The following values are all machine-learning estimates of the named functional's results, rather than calculations or measurements. Some random noise has been added.

The table lists the ML-predicted r2SCAN interface segregation energy (referenced to the dopant inside the semiconductor, negative if the best interface site attracts it) for the Sn-on-Si substitution at the boundary between Si(001) and a film of Hf (remark: an idealized interface) as about 0.1 eV.
For the defect-pair binding energy of In at a site normally held by Si in the first coordination shell of one Mg atom in place of a host Si atom in silicon (remark: all defects neutral), ML-predicted HSE06 yields about 0.56 eV.
At the ML-predicted HSE06 level, the neutral-state binding energy for the first-neighbour pair formed by Bi substituting for As and H on the As sublattice in BAs is about 0.48 eV.
Question: For RhBi on Si(001) with substitutional B on the Si site at the interface (remark: an idealized interface), what is the dopant segregation energy (best interface site relative to the semiconductor interior, negative if the interface is preferred) in ML-predicted r2SCAN? Answer: about -1.09 eV.
Note that the ML-predicted HSE06 neutral-pair binding energy for the nearest-neighbour configuration of the Sc_i defect and Ru at an interstitial site in wurtzite AlN is about 1.2 eV.
With exchange and correlation described by ML-predicted HSE06, the neutral-pair binding energy for substitutional Si on the O site and one N atom in an interstitial position side by side in In2O3 is 3.83 eV.
